Estimated by a model fitted to DFT

NiSb2(010)/cubic La(100) was studied in ML-estimated r2SCAN+rVV10, where its work of separation per unit area equals 2.33 J/m^2.
Within ML-estimated r2SCAN+rVV10, P213 PdGa(100) on Pnma BaCl2(100) (remark: this method failed a lab check: work of separation) is found to have a work of separation per unit area of 0.53 J/m^2.